Output of a DFT surrogate for possibly hypothetical materials:

Formula  Symmetry  Case  Method  Result
VSe2/α-In2Se3 monolayer (octahedral In down)  -  -  ML-r2SCAN+rVV10  unrelaxed interfacial cleavage energy 0.25 J/m2
cubic Mg3GaCo2O7  Pm-3n  300 K  ML-r2SCAN+U  isotopically pure lattice thermal conductivity 26.9 W/m-K